## tetragonal LiTiIn$_2$Se$_4$ (space group I-42m)
ML-r2SCAN+rVV10 results
elastic constant (C13): 31 GPa